We used a machine-learned model to estimate what the named method would give for every value below; these are not calculations or measurements. Some random noise has been added.

ML-HSE06 predicts the pair binding energy (neutral charge states, negative if unbound) for a single Pt atom replacing Si and one Au atom in place of a host Ge atom in adjacent positions in the SiGe lattice to be 0.6 eV.
When an interstitial Ta atom bound to the In3V cluster in Ge (Fd-3m) is treated with ML-HSE06, the incremental binding energy (separate cluster and interstitial minus the combined complex, all neutral) is 2.20 eV.
The predicted total binding energy (neutral cluster relative to all its separate neutral parts, positive if bound) for a vacancy whose nearest neighbours include three Sn and one Mg in germanium, using ML-HSE06, is about 2.7 eV.
Note on Mn at an interstitial site held at a vacancy with one Si on neighbouring lattice sites in Ge: interstitial binding energy (relative to the existing neutral cluster and a distant neutral interstitial, positive if bound) with ML-HSE06 is 4.0 eV.
With ML-HSE06, the attachment energy (one extra neutral interstitial joining a neutral cluster, positive if bound) for a vacancy with two B on neighbouring lattice sites in silicon with the H interstitial attached is 2.97 eV.
The total binding energy (energy released on assembling the neutral cluster from isolated neutral defects) for a vacancy with one Se and two Sb on neighbouring lattice sites in germanium, according to ML-HSE06, is 5.5 eV.
The short answer is that the ML-HSE06 total vacancy-dopant binding energy for the vacancy-dopant cluster SCV in silicon (remark: all defects neutral) is 3.72 eV.
System: Ru on the Si sublattice as a nearest neighbour of Zr at an interstitial site in Si; functional: ML-HSE06; pairing energy (isolated neutral defects minus neutral pair, positive if bound): 1.9 eV.
ML-HSE06 pair stabilization energy (energy saved by combining two neutral defects into a neutral complex) for Mn occupying one Si site directly beside substitutional F on the Ge site in SiGe (F-43m): 2.33 eV.
